crystal; theory; shortest interfacial contact distance [Å]
R-3m Ge4As2Te7(0001) on C2/c CaGa4O7(110); ML-r²SCAN+rVV10; 2.67